Estimated by a model fitted to DFT

| crystal | method | remark | work of separation [J/m²] |
|---|---|---|---|
| RuAl(100) on top of Hf2Si(001) | surrogate r2SCAN+rVV10 | - | 6.39 |
| WSi2(110) on top of CaCd2As2(10-11) | surrogate r2SCAN+rVV10 | this method failed a lab check: work of separation | 1.51 |